La3ZnGaS7 in P6_3, #173 was studied in ML-r2SCAN and HSE06, where its electronic permittivity equals 6.04.